Machine-learning estimates, not calculations

At the ML-r2SCAN+rVV10 level, the Ni$_{3}$Sn$_{4}$(100) (C2/m)/iron(111) (Im$\bar{3}$m) interface shows a work of separation of 3.67 J/m². According to ML-r2SCAN+rVV10, the platinum(100) (Fm$\bar{3}$m)/cobalt(10$\bar{1}$0) (P6$_{3}$/mmc) interface has a work of separation of 4.44 J/m². At the ML-r2SCAN+rVV10 level, the TmAu(111) (Pm$\bar{3}$m)/SnSb$_{2}$Te$_{4}$(0001) (R$\bar{3}$m) interface (remark: this method failed a lab check: work of separation) shows a work of separation of 1.96 J/m². At the ML-r2SCAN+rVV10 level, the tetrairon nitride (111) (Pm$\bar{3}$m)/zirconium ditelluride (0001) (P$\bar{3}$m1) interface shows a work of separation of 1.44 J/m². According to ML-r2SCAN+rVV10, lead tungstate (001) covered by titanium nitride (001) (remark: this method failed a lab check: a work of adhesion's change between two substrates) has a work of separation of 1.22 J/m². At the ML-r2SCAN+rVV10 level, the zinc telluride (110) (F$\bar{4}$3m)/zirconium triselenide (001) (P2$_{1}$/m) interface shows a work of separation of 0.2 J/m². According to ML-r2SCAN+rVV10, the zirconium monotelluride (10$\bar{1}$1) (P$\bar{6}$m2)/lithium phosphide (0001) (P6$_{3}$/mmc) interface (remark: this method failed a lab check: work of separation) has a work of separation of 1 J/m². According to ML-r2SCAN+rVV10, the Ba$_{3}$SnO(110) (Pm$\bar{3}$m)/ZrW$_{2}$(110) (Fd$\bar{3}$m) interface has a work of separation of 1.82 J/m². At the ML-r2SCAN+rVV10 level, P4132 Mo3Al2C(110) on Fm-3m TmN(100) (remark: this method failed a lab check: work of separation) shows a work of separation of 2.65 J/m². At the ML-r2SCAN+rVV10 level, the Ti$_{4}$O$_{5}$(101) (I4/m)/CuBS$_{2}$(101) (I$\bar{4}$2d) interface (remark: this method failed a lab check: work of separation) shows a work of separation of 2.4 J/m². At the ML-r2SCAN+rVV10 level, potassium chloride (001) covered by aluminum(111) (remark: this method failed a lab check: a work of adhesion's change between two substrates) shows a work of separation of 0.28 J/m². At the ML-r2SCAN+rVV10 level, niobium pentoxide (110) covered by nickel(111) (remark: this method failed a lab check: a work of adhesion's change between two substrates) shows a work of separation of 1.3 J/m².